{"compound": "amorphous Te0.36Hf0.34Si0.3", "method": "ML-r2SCAN+rVV10", "remark": "a learned potential made the glass", "Young's modulus (Y) [GPa]": 55}
{"compound": "amorphous Si0.47Sr0.34Al0.19O1.57", "method": "ML-r2SCAN+rVV10", "remark": "a learned potential made the glass", "Young's modulus (Y) [GPa]": 68}
{"compound": "amorphous Ge63Mg19Sn14Si4 oxide", "method": "ML-r2SCAN+rVV10", "remark": "a learned potential made the glass", "Young's modulus (Y) [GPa]": 79}
{"compound": "amorphous Ti0.84Y0.16Ox", "method": "ML-r2SCAN+rVV10", "remark": "a learned potential made the glass", "Young's modulus (Y) [GPa]": 124}